Estimates, from a fitted model

Each compound, then its ML-estimated energy gap [eV]
erbium iron zinc sulfide (ErFeZnS₄): 1.4
erbium holmium indium selenide (Er₀.₉₄Ho₀.₀₆In₃Se₆): 1.2
Pb₀.₇₂Se₀.₉₂Sn₀.₀₈Te₀.₂₈: 0.42
CsPrSe₃Pb: 1.6
CaCuSeF: 2.9
GeC: 2.6
InP₀.₁₆Sb₀.₈₄: 0.21
BaTl₂GeS₄: 2.5
barium gadolinium zirconium oxide (Ba₆Gd₂Zr₄O₁₇): 4.9
Ba₂Sb₂Se₃O₂: 1.7
BaSc₂Se₃.₆S₀.₄: 1.8
InP0.79Sb0.21: 0.9
samarium iron bromide (SmFe₂Br₈): 2.3
cubic CoMoNO₂ (Pm3̄m, #221): 1.1
Li₂ZnSiS₄: 4.0
(PH4)2PdBr6: 2.7
orthorhombic (AsH₄)₂CuCl₂Br₂ (Cmce, #64): 2.7
Eu₆HoAs₈ClO₁₉: 2.2
RbHoSe₀.₁S₁.₉: 3.7
CdIn₂Se₁.₆S₂.₄: 2.0
RbCu2Cl3: 4.1
HfS₀.₀₄Se₁.₉₆: 1.2
K2PdI6: 1.1
iron chromium nickel oxide (Fe₂CrNiO₆): 1.5
iron aluminum sulfide (FeAl₂S₄): 1.9
Pb0.95Ba0.05Te0.6Se0.35S0.05 (Fm-3m): 0.35
potassium platinum fluoride (K₂PtF₄): 2.8
BiHSO: 1.8
Hg₃Sb₂S₇: 2.0
Al₂GePdSe₆: 1.7
strontium scandium oxide (SrSc₂O₄): 5.5
CsGa₂ intermetallic: 0.61